Estimated by a model fitted to DFT

estimated HSE06 run on diamond, nearest-neighbor pair of Sn replacing a C atom and substitutional Sc on the C sublattice finished: binding energy (positive if they attract) (Sc_C(0) + Sn_C(0) → Sc_C–Sn_C(0)) = 1.64 eV
ML-predicted HSE06 run on rhombohedral LaAlO3 (R-3c), substitutional Ca on the Al site and Si on the O sublattice on neighbouring sites finished: pair binding energy (Ca_Al(-1) + Si_O(+6) → Ca_Al–Si_O(+5)) = 2.22 eV
estimated HSE06 run on wurtzite GaN, complex of P on the N sublattice and the Ti-on-Ga substitution at nearest-neighbour separation finished: complex binding energy, P_N(0) + Ti_Ga(0) → P_N–Ti_Ga(0) = 0.19 eV
ML-predicted HSE06 run on HfZrO4 (Pc), nearest-neighbor pair of sulfur at an oxygen site and a Ca_Hf substitution, an ordered alloy finished: binding energy at E_F = the conduction band's bottom = 0.1 eV
ML-predicted HSE06 run on zinc-blende GaAs, La on Ga's site next to Zn on Ga's site finished: binding energy with pair and constituents neutral = 0.16 eV
estimated HSE06 run on alpha-SnO (P4/nmm), nearest-neighbor pair of an extra, interstitial C atom and Mo on the Sn site (remark: shallow levels aren't counted) finished: +2/+1 ionization level above the VBM = 0.38 eV
estimated HSE06 run on InGaZnO4 (P2/m), Li-on-Zn substitution next to one Mg atom in place of a host In atom, an ordered alloy (remark: shallow levels aren't counted) finished: ε(0/-1) − E_V = 0.61 eV
estimated HSE06 run on Si-I, one P atom in place of a host Si atom with the Ag-on-Si substitution as its nearest neighbour finished: complex binding energy with E_F at the valence band's top = 0.52 eV
ML-r2SCAN run on ZrO2, -6 state of vacancy-mediated Mg_Zr (V_Zr partner), tetragonal finished: long-range migration barrier = 2.61 eV
ML-HSE06 run on HfO2 (Pca21), 1NN complex of a single P atom replacing Hf with one Mg atom in place of a host Hf atom (remark: shallow levels aren't counted) finished: energy of the -3/-5 transition below the conduction band bottom = 0.69 eV
ML-HSE06 run on Si2N2O (Cmc21), vacant N site beside Zn replacing a Si atom finished: binding energy with the Fermi level at mid-gap = 3.23 eV
ML-estimated HSE06 run on quartz-type GeO2, nearest-neighbor pair of a K_i interstitial and Ca replacing a Ge atom (remark: shallow levels aren't counted) finished: ε(0/-1) referenced to the valence band edge = 2.03 eV
estimated r2SCAN run on InP (F-43m), Cu migration by the interstitial mechanism, zinc-blende, charge +2 finished: energy barrier for diffusion (excluding formation) = 0.76 eV
ML-predicted HSE06 run on tetragonal SrTiO3 (I4/mcm), Ta occupying one Ti site in the first coordination shell of a vacant Ti site finished: pair binding energy for a Fermi level at the host's own trapped hole's level = 0.02 eV
ML-estimated HSE06 run on 2H-AlN, substitutional lithium on the aluminum sublattice next to a manganese atom occupying an aluminum site finished: binding energy (attraction positive) for Li_Al(0) + Mn_Al(+1) → Li_Al–Mn_Al(+1) = 1.03 eV
ML-predicted HSE06 run on WSe2, Pd in interstitial configuration with charge +1, bulk 2H finished: migration barrier = 0.81 eV
estimated HSE06 run on 4H-SiC, substitutional Sn on the C site and an interstitial Li atom on neighbouring sites finished: charge-neutral pair binding energy = 0.53 eV
surrogate HSE06 run on α-quartz SiO2 (P3221), nearest-neighbour configuration of interstitial N and the As-on-Si substitution finished: binding energy (positive if they attract) (As_Si(+1) + N_i(0) → As_Si–N_i(+1)) = 0.38 eV
estimated HSE06 run on β-Ga2O3, extra Li atom between lattice sites paired with the O interstitial at nearest-neighbour distance finished: pair binding energy at total charge +2 = -0.18 eV
estimated HSE06 run on h-BN (P63/mmc), Se_N-Li_i complex finished: charge-conserving binding energy for Se_N(0) + Li_i(+1) → Se_N–Li_i(+1) = 0.67 eV
ML-predicted HSE06 run on wurtzite BeO, complex of substitutional Ga on the O sublattice and a Hf_Be substitution (remark: shallow levels aren't counted) finished: ε(+4/+3) − E_V = 1.65 eV
ML-HSE06 run on β-Si3N4, B on the Si sublattice as a nearest neighbour of the Zr-on-Si substitution finished: binding energy of the pair in charge state 0 = 0.45 eV
ML-estimated HSE06 run on MgO (Fm-3m), B-on-Mg substitution paired with F at an interstitial site at nearest-neighbour distance finished: binding energy (positive if they attract) (B_Mg(+1) + F_i(-1) → B_Mg–F_i(0)) = 1.69 eV
estimated HSE06 run on α-Al2O3, N interstitial beside C substituting for O finished: charge-conserving binding energy for C_O(0) + N_i(-1) → C_O–N_i(-1) = 1.82 eV